# ML estimates (not calculations)

ML-PBE0 predicts that AcTiNbO6 (P2/m, No. 10) has an electronic permittivity of 4.2.